Machine-learning estimates, not calculations

S on the Si site paired with a Si vacancy with charge 0 in 4H-SiC was studied in ML-estimated r2SCAN, where its migration barrier equals 5.2 eV.
Within estimated r2SCAN, Fe_int [+1] in HfO2 (P21/c) (monoclinic) is found to have a migration barrier of 2.86 eV.
Within estimated r2SCAN, S migration by the interstitial mechanism in SnO (P4/nmm) (tetragonal, charge -2) is found to have a migration enthalpy of 0.41 eV.
Within estimated r2SCAN, the Ge interstitial carrying total charge +2 in ZrO2 (monoclinic) is found to have a kinetic barrier to long-range diffusion of 2.94 eV.
Within ML-predicted r2SCAN, interstitial Sb diffusion in Ge (Fd-3m) (diamond-cubic, charge +1) is found to have a long-range migration barrier of 0.91 eV.
Within ML-estimated r2SCAN, the 0 state of C_Se–V_Se pair in ZnSe (zinc-blende) is found to have a migration enthalpy of 1.94 eV.
W_i in the +2 charge state in GaAs (F-43m) (zinc-blende) was studied in ML-HSE06, where its kinetic barrier to long-range diffusion equals 1.46 eV.
Within surrogate r2SCAN, vacancy-mediated Pd diffusion in Ir (Fm-3m) (fcc, on Ir's site, paired with a vacancy of Ir) is found to have an activation energy for migration of 2.48 eV.
Within ML-predicted r2SCAN, W atom at an interstitial site [+4] in bulk 2H-MoS2 is found to have a kinetic barrier to long-range diffusion of 1.48 eV.
Interstitially diffusing Re carrying total charge -1 in ZnTe (F-43m) (zinc-blende) was studied in ML-r2SCAN, where its migration energy equals 1.12 eV.
The As_Ti–V_Ti complex in charge state -3 in TiO2 (anatase) was studied in ML-estimated r2SCAN, where its rate-limiting migration barrier equals 2.48 eV.
Within ML-estimated HSE, vanadium interstitial migration in OZn (P63mc) (wurtzite, 5+ charge state) is found to have a migration barrier of 1.52 eV.